Q: What does ML-r2SCAN meta-GGA give for Cr3NiPt12 [P4/mmm]?
A: The elastic stiffness constant C33 is 337 GPa.

Q: What does ML-r2SCAN meta-GGA give for tetragonal SrAl₆Pt₂ [P4/mmm]?
A: The elastic stiffness constant C33 is 140 GPa.

Task: estimate the ML-r2SCAN meta-GGA result for orthorhombic VFe₆Ti [Imma].
Answer: elastic stiffness constant C33 269 GPa

Q: What does ML-r²SCAN+rVV10 give for rhombohedral SrSb₂O₄ [R3]?
A: The elastic stiffness constant C33 is 41 GPa.

Q: What does ML-r²SCAN+rVV10 give for monoclinic Cu(NH₃)₂CO₃ [P2₁/c]?
A: The elastic stiffness constant C33 is 51 GPa.

Q: What does ML-r2SCAN meta-GGA give for hexagonal ZrNiGa [P6̄2m]?
A: The elastic stiffness constant C33 is 210 GPa.

Task: estimate the ML-r2SCAN meta-GGA result for orthorhombic Mg₆Sc₉GaSn₂ [Cmmm].
Answer: elastic stiffness constant C33 87 GPa

Task: estimate the ML-r2SCAN meta-GGA result for tetragonal BaIr₂InSn [I4mm].
Answer: elastic stiffness constant C33 101 GPa

Task: estimate the ML-r²SCAN+U result for orthorhombic P₄O₉ [Pnma].
Answer: elastic stiffness constant C33 52 GPa

Q: What does ML-r2SCAN meta-GGA give for hexagonal SrRuNiGa₂ [P6̄2m]?
A: The elastic stiffness constant C33 is 126 GPa.

Task: estimate the ML-r2SCAN meta-GGA result for Ba2ZrO4 [I4/mmm].
Answer: elastic stiffness constant C33 210 GPa

Q: What does ML-r2SCAN meta-GGA give for monoclinic Er₂ZrC₂ [C2/c]?
A: The elastic stiffness constant C33 is 224 GPa.

Task: estimate the ML-r2SCAN meta-GGA result for tetragonal ScCr₂RhC [P4/mmm].
Answer: elastic stiffness constant C33 320 GPa

Task: estimate the ML-r²SCAN+rVV10 result for monoclinic C₈H₈FVO [Cc].
Answer: elastic stiffness constant C33 25 GPa

Task: estimate the ML-r2SCAN meta-GGA result for ScGeO [P4/nmm].
Answer: elastic stiffness constant C33 182 GPa

Q: What does ML-r2SCAN meta-GGA give for rhombohedral Sc₂TiAu₄Al [R3̄m]?
A: The elastic stiffness constant C33 is 190 GPa.

Q: What does ML-r2SCAN meta-GGA give for orthorhombic Sc₃SiZn₂ [Cmmm]?
A: The elastic stiffness constant C33 is 121 GPa.

Task: estimate the ML-r2SCAN meta-GGA result for rhombohedral CaIn₃O₆ [R3̄].
Answer: elastic stiffness constant C33 165 GPa

Task: estimate the ML-r²SCAN+U result for triclinic SrLaMnPbO₆ [P1].
Answer: elastic stiffness constant C33 210 GPa

Task: estimate the ML-r2SCAN meta-GGA result for rhombohedral CuY₃Ge₈ [R3m].
Answer: elastic stiffness constant C33 133 GPa

Q: What does ML-r2SCAN meta-GGA give for Ta4Ti3Ni15 [Cmcm]?
A: The elastic stiffness constant C33 is 353 GPa.

Q: What does ML-r²SCAN+U give for rhombohedral LaMo₃(SrO₃)₄ [R32]?
A: The elastic stiffness constant C33 is 220 GPa.

Q: What does ML-r2SCAN meta-GGA give for tetragonal Pt₃AgZn₂ [P4/mmm]?
A: The elastic stiffness constant C33 is 216 GPa.

Q: What does ML-r²SCAN+U give for monoclinic Ca₂Ta₃₃Cr₁₄Te₃F₁₀ [C2/c]?
A: The elastic stiffness constant C33 is 139 GPa.